compound & symmetry & functional & result \\
\hline
orthorhombic NiCo$_2$Ir & Cmcm & ML-r²SCAN & d(log moment)/d(log volume) 0.78 \\
Dy1 La7 Te4 & P4mm, No. 99 & ML-r2SCAN+rVV10 & interconnect figure of merit ρλ 24.9 ×10⁻¹⁶ Ω m² \\
triclinic Sn$_{12}$H$_{28}$Cl$_2$CuN$_4$O$_{10}$ & P-1 & ML-HSE & predicted smallest valence-to-conduction band separation at the same k-point 2.95 eV \\
TlAlS2 & I4/mcm & ML-r2SCAN+rVV10 & ZPVE 38.7 meV/atom \\